Machine-learning estimates, not calculations

{"compound": "D03-ordered Fe3Al (110)/monoclinic Nb2Se (001) interface", "method": "surrogate r2SCAN+rVV10", "work of separation [J/m²]": 2.1}
{"compound": "cubic V3Sb (111)/trigonal MgAl2C2 (0001) interface", "method": "surrogate r2SCAN+rVV10", "remark": "this method failed a lab check: work of separation", "work of separation [J/m²]": 2.9}